Estimated by a model fitted to DFT

rocksalt zirconium mononitride, B diffusing interstitially / surrogate DFT-r2SCAN / migration barrier: 1.68 eV
monoclinic ZrO2 (space group P21/c), Lu on Zr's site next to interstitial Cu / ML-predicted DFT-HSE06 (remark: shallow levels aren't counted) / (2+/1+) defect level below the bottom of the conduction band: 4.57 eV
rutile germanium oxide (space group P42/mnm), Hf–Sc defect pair (Hf_Ge–Sc_Ge) / surrogate DFT-HSE06 (remark: shallow levels aren't counted) / (1+/0) defect level above the top of the valence band: 0.19 eV
alpha-quartz silicon dioxide (space group P3221), Sr–Zr defect pair (Sr_Si–Zr_Si) / ML-DFT-HSE06 (remark: shallow levels aren't counted) / (2+/1+) defect level above the top of the valence band: 0.54 eV
SiC (space group P63mc), As migration by the vacancy mechanism, 4H, on C's site, paired with a vacancy of C, charge -2 / ML-estimated DFT-r2SCAN / migration barrier: 3.44 eV
polar orthorhombic hafnium dioxide, Hf-vacancy-assisted migration of Hf-site Fe, q=-3 / ML-predicted DFT-r2SCAN / migration barrier: 2.78 eV
hexagonal boron nitride, Sr–Ti defect pair (Sr_B–Ti_B) / ML-DFT-HSE06 / pairing energy ((Sr_B-Ti_B)[1+] formed from Sr_B[0] + Ti_B[1+], positive = bound): 1.36 eV
monoclinic indium gallium zinc oxide (space group P2/m), Fe–In defect pair (Fe_Ga–In_i), an ordered alloy / ML-DFT-HSE06 / pairing energy ((Fe_Ga-In_i)[0] formed from Fe_Ga[1-] + In_i[1+], positive = bound): 1.3 eV
theta-aluminium oxide (space group C2/m), Li–Na defect pair (Li_Al–Na_Al) / ML-estimated DFT-HSE06 / pairing energy (neutral pair from neutral constituents, positive = bound): 1.69 eV
gallium(III) nitride, Ag–Si defect pair (Ag_Ga–Si_Ga) / ML-DFT-HSE06 / pairing energy (neutral pair from neutral constituents, positive = bound): 3.03 eV
zincblende zinc(II) sulfide, W diffusing interstitially, q=+2 / surrogate DFT-r2SCAN / migration barrier: 1.11 eV
gallium(III) arsenide, As-vacancy-assisted migration of As-site I, q=+1 / estimated DFT-HSE06 / migration barrier: 2.96 eV
cuprite dicopper oxide, Ag diffusing interstitially, q=+1 / ML-estimated DFT-HSE06 / migration barrier: 0.28 eV
β-gallia, K–vacancy defect pair (K_Ga–V_Ga) / ML-DFT-HSE06 / pairing energy ((K_Ga-V_Ga)[2-] formed from K_Ga[1-] + V_Ga[1-], positive = bound): 1.89 eV
magnesia, Ga–In defect pair (Ga_Mg–In_Mg) / estimated DFT-HSE06 (remark: shallow levels aren't counted) / acceptor ionization energy (0/1-): 6.39 eV
cubic carbon (space group Fd-3m), Ba–Li defect pair (Ba_C–Li_i) / surrogate DFT-HSE06 (remark: shallow levels aren't counted) / acceptor ionization energy (0/1-): 2.45 eV
indium(III) phosphide, Ca–Na defect pair (Ca_In–Na_In) / estimated DFT-HSE06 / pairing energy (neutral pair from neutral constituents, positive = bound): 0.4 eV
sinoite (disilicon dinitride oxide), B–Mg defect pair (B_Si–Mg_Si) / ML-estimated DFT-HSE06 (remark: shallow levels aren't counted) / (1-/2-) defect level above the top of the valence band: 2.19 eV
beta-Si3N4 (space group P63/m), Sc on Si's site next to Sc on Si's site / ML-predicted DFT-HSE06 (remark: shallow levels aren't counted) / acceptor ionization energy (0/1-): 0.7 eV
zinc(II) selenide, Co diffusing interstitially, q=+1 / estimated DFT-HSE06 / migration barrier: 0.45 eV
2H-MoS2 (space group P63/mmc), C on S's site next to Sn on Mo's site / surrogate DFT-HSE06 / pairing energy ((C_S-Sn_Mo)[0] formed from C_S[0] + Sn_Mo[0], positive = bound): 0.6 eV
monoclinic hafnium zirconate (space group Pc), Be–Na defect pair (Be_Hf–Na_i), an ordered alloy / ML-DFT-HSE06 / pairing energy (neutral pair from neutral constituents, positive = bound): 5.41 eV
aluminium nitride, La–C defect pair (La_Al–C_i) / ML-estimated DFT-HSE06 (remark: shallow levels aren't counted) / (1-/2-) defect level above the top of the valence band: 3.91 eV
rhombohedral perovskite lanthanum aluminum oxide, C–Cl defect pair (C_Al–Cl_i) / ML-DFT-HSE06 / pairing energy ((C_Al-Cl_i)[3+] formed from C_Al[2+] + Cl_i[1+], positive = bound): 0.98 eV
cubic calcium difluoride, Li–Mg defect pair (Li_Ca–Mg_Ca) / surrogate DFT-HSE06 / pairing energy (Fermi level in the middle of the gap, positive = bound): 0.17 eV